A fitted model's guesses for possibly hypothetical materials.

| Formula | Theory | Valence offset (film less substrate) [eV] |
|---|---|---|
| hafnium oxide (11-1) (P2₁/c) on a RbYS₂(0001) (R-3m) substrate | ML-r2SCAN+rVV10 with HSE06 band edges | -4.9 |